Surrogate-model predictions

| crystal | method | remark | work of separation per unit area [J/m2] |
|---|---|---|---|
| C2/m NbAs2(001) on a Pm-3m HfRu(110) substrate | ML-estimated r2SCAN+rVV10 | - | 3.59 |
| P2_13 RhSi(110) on a F-43m ThNiSn(110) substrate | ML-estimated r2SCAN+rVV10 | this method failed a lab check: work of separation | 3.08 |
| I4/mmm MoSi2(001) on a Fm-3m BaS(100) substrate | ML-estimated r2SCAN+rVV10 | this method failed a lab check: work of separation | 0.74 |
| Fm-3m LaS(100) on a P6_3/mmc WSe2(0001) substrate | ML-estimated r2SCAN+rVV10 | this method failed a lab check: work of separation | 0.81 |
| P6_3/mmc NiAs(10-11) on an I4/mmm Th2N2Te(101) substrate | ML-estimated r2SCAN+rVV10 | this method failed a lab check: work of separation | 1.49 |
| P63/m Nb3Se4(10-10) on I4/mcm Nb5Ge3(110) | ML-estimated r2SCAN+rVV10 | - | 2.1 |
| C2/m Ta2Te3(20-1) on an I-42d ZnGeP2(100) substrate | ML-estimated r2SCAN+rVV10 | this method failed a lab check: work of separation | 0.31 |
| Cmcm TiSi2(001) on F-43m InP(110) | ML-estimated r2SCAN+rVV10 | this method failed a lab check: work of separation | 1.22 |
| Pna2_1 ZnSiN2(010) on a P2_1/c TaON(100) substrate | ML-estimated r2SCAN+rVV10 | - | 2.97 |
| Im-3m Li(100) on a Fddd TiGe2(111) substrate | ML-estimated r2SCAN+rVV10 | - | 1.82 |
| P6/mmm YbSi2(10-11) on a F-43m GaAs(110) substrate | ML-estimated r2SCAN+rVV10 | this method failed a lab check: work of separation | 1.24 |
| Pm-3m TiTc(100) on a P4/mmm Ba2Nb5O9(001) substrate | ML-estimated r2SCAN+rVV10 | - | 2.32 |